Q: What does ML-r2SCAN+rVV10 give for GaCrS3 [Cmc2_1]?
A: The average electron effective mass is 2.21 mₑ.